## Li7MgSi8O7N9 [P1]
ML-r2SCAN+rVV10 results
electron band mass: 0.58 mₑ

## CrLiKO4 [P3m1, #156]
ML-r2SCAN results
electron band mass: 9.6 mₑ

## NpKBr6 [C2/m, #12]
ML-r2SCAN+rVV10 results
electron band mass: 5.1 mₑ

## Ge5H4CaN2O5 [P21/c]
ML-r2SCAN+rVV10 results
electron band mass: 1.20 mₑ

## Cs2InGaF6 [R3]
ML-r2SCAN+rVV10 results
electron band mass: 1.02 mₑ

## MnMg3F8 [Cm, #8]
ML-r2SCAN+U results
electron band mass: 0.58 mₑ

## AgBF4 [P3_121, #152]
ML-r2SCAN results
electron band mass: 0.70 mₑ

## CrCdNaF6 [P1, #1]
ML-r2SCAN+U results
electron band mass: 1.24 mₑ

## MoLa3O6 [R-3, #148]
ML-r2SCAN+U results
electron band mass: 1.73 mₑ

## Eu2Cs18TeBr21 [P2/m, #10]
ML-r2SCAN+rVV10 results
electron band mass: 0.87 mₑ

## Ba2Sr3SiB6Se14O2 [P-1]
ML-r2SCAN+rVV10 results
electron band mass: 1.26 mₑ

## RuMoGaBa3O10 [C2/c, #15]
ML-HSE06 with spin-orbit coupling where it matters, over all directions results
electron band mass: 3.0 mₑ

## OsSc8Si7O28 [Cm, #8]
ML-r2SCAN results
electron band mass: 18.3 mₑ

## NbMnCoO6 [C2/c, #15]
ML-r2SCAN+U results
electron band mass: 2.38 mₑ

## Cr4Y3LaO12 [Pm, #6]
ML-r2SCAN+U results
electron band mass: 2.13 mₑ

## InBiBa4O8 [Cmmm, #65]
ML-r2SCAN, without spin-orbit coupling, over all directions results
electron band mass: 0.52 mₑ

## ZrCd3S2Cl6 [P2_1/c, #14]
ML-r2SCAN+rVV10 results
electron band mass: 3.3 mₑ

## PtSr4Sb2 [I-42d, #122]
ML-r2SCAN results
electron band mass: 1.03 mₑ

## TlAsCl4 [Pnna, #52]
ML-r2SCAN+rVV10 results
electron band mass: 1.21 mₑ

## Ba2SrAl2P4 [C2/m]
ML-r2SCAN+rVV10 results
electron band mass: 0.36 mₑ

## Sb2MgMnO6 [P2_1/c, #14]
ML-r2SCAN+U results
electron band mass: 0.70 mₑ

## SnCrSrBaO6 [F-43m, #216]
ML-r2SCAN+U results
electron band mass: 4.1 mₑ

## C11H9Cl5O6 [P-1, #2]
ML-r2SCAN+rVV10 results
electron band mass: 8.5 mₑ

## HgAg2SiSe4 [Pmn2_1, #31]
ML-r2SCAN results
electron band mass: 0.106 mₑ